Estimates, from a fitted model

Each compound, then its ML-estimated volume per atom [Å³]
Ba2NdC2Br3O6 (Pbcn): 19.29
BaAsH$_3$Pd$_2$S$_7$: 20.3
BaPbS$_2$O$_6$: 15.66
cesium rubidium vanadium chloride (Cs$_2$RbVCl$_6$): 31.3
cesium tin zinc sulfide (Cs$_2$Sn$_3$ZnS$_8$): 29.1
hafnium antimonide (HfSb): 23.3
Cu$_3$Se$_2$Br$_2$O$_6$: 16.44
HfTe$_2$O: 22.6
CdHS3C3N3: 17.43
FeCoAsF: 12.87
NiVSe$_2$O$_8$: 12.48
VC$_3$SO$_3$: 16.83
Eu(RuAs)$_2$: 18.80
Li$_5$HO$_2$: 8.34
Hf$_6$NaCl$_{18}$O: 25.1
P$_2$Se$_2$O$_3$ (I$\bar{4}$c2, #120): 21.4
CsCrH4C4O10: 12.92
barium scandium molybdenum oxide (Ba$_4$ScMoO$_8$): 15.95
sodium titanium silicide (NaTi$_3$Si$_6$): 15.33
Co$_3$Ag$_2$V$_3$HO$_{12}$: 11.70
V3P3H6N3Cl3O2: 13.65
lithium gallium arsenide (Li$_2$Ga$_2$As$_3$): 20.0
BaPb2C1.96I0.04O6F2: 14.14
KCa$_4$(GaN$_2$)$_3$: 14.53